Estimates for ideal, clean interfaces

film of SrMg₂As₂ (101̄1) (P3̄m1) on SrZnF₄ (101) (I4₁/a); ML-estimated r2SCAN+rVV10; work of separation 1.07 J/m²
film of K₂PtS₂ (011) (Immm) on GeSe (001) (Pnma); ML-estimated r2SCAN+rVV10; work of separation 0.31 J/m²
film of V₂GaC (0001) (P6₃/mmc) on Ca₂Si (011) (Pnma); ML-estimated r2SCAN+rVV10 (remark: this method failed a lab check: work of separation); work of separation 2.36 J/m²
Pm-3m NbO(110) on F-43m CdS(110); ML-estimated r2SCAN+rVV10 (remark: this method failed a lab check: work of separation); work of separation 1.31 J/m²
film of Tc (101̄0) (P6₃/mmc) on Co₂Si (101) (Pnma); ML-estimated r2SCAN+rVV10; work of separation 5.27 J/m²
film of BaF₂ (110) (Fm3̄m) on Li₃NbO₄ (110) (I4̄3m); ML-estimated r2SCAN+rVV10; work of separation 0.84 J/m²
film of NbSe₂ (0001) (P6₃/mmc) on SrHCl (001) (P4/nmm); ML-estimated r2SCAN+rVV10 (remark: this method failed a lab check: work of separation); work of separation 0.23 J/m²
film of Cu₃Sn (100) (Pmmn) on MoO₂ (100) (P2₁/c); ML-estimated r2SCAN+rVV10; work of separation 1.47 J/m²
Im-3m V(111) on F-43m AlSb(111)B; ML-estimated r2SCAN+rVV10 (remark: this method failed a lab check: work of separation); work of separation 3.42 J/m²
Li(110) on HfSiO4(101) (zircon structure); ML-estimated r2SCAN+rVV10 (remark: this method failed a lab check: a work of adhesion's change between two substrates); work of separation 1.86 J/m²
film of Ni₃Se₂ (101̄1) (R32) on GaAs (100) (F4̄3m); ML-estimated r2SCAN+rVV10 (remark: this method failed a lab check: work of separation); work of separation 0.7 J/m²
film of VTc (111) (Pm3̄m) on PdTe (0001) (P6₃/mmc); ML-estimated r2SCAN+rVV10; work of separation 4.22 J/m²
film of Hf₂S (101̄2) (P6₃/mmc) on TiB (001) (Pnma); ML-estimated r2SCAN+rVV10; work of separation 3.67 J/m²
film of Ag₅SbS₄ (110) (Cmc2₁) on Ac₂O₃ (0001) (P3̄m1); ML-estimated r2SCAN+rVV10; work of separation 0.88 J/m²
film of Hf₂Te (001) (C2/m) on ZrH₂ (101) (I4/mmm); ML-estimated r2SCAN+rVV10; work of separation 1.34 J/m²
film of Al (100) (Fm3̄m) on KMgF₃ (110) (Pm3̄m); ML-estimated r2SCAN+rVV10 (remark: this method failed a lab check: work of separation); work of separation 0.5 J/m²